ML-r²SCAN predicts that tetragonal ZnPt3La2 (space group P4/mmm) has a bulk-to-shear modulus ratio of 3.7.
ML-r2SCAN+U gives cubic CrMgDy2O6 (space group P213) a bulk-to-shear modulus ratio of 2.1.